V(110) bonded to Zr-ended orthorhombic perovskite-type SrZrO₃(010) by ML-r2SCAN+rVV10 with HSE06 band edges → Schottky barrier Φ_n 1.2 eV
Ir(001) bonded to trigonal boria-type B₂O₃(01−11) by ML-r2SCAN+rVV10 with HSE06 band edges → Schottky barrier Φ_n 4.1 eV
Bi(0001) on KBr(001) (rock salt structure) by ML-r2SCAN+rVV10 with HSE06 band edges → Schottky barrier Φ_n 2.8 eV
Cu(001) bonded to olivine-type Mg₂SiO₄(100) by ML-r2SCAN+rVV10 with HSE06 band edges → Schottky barrier Φ_n 3.3 eV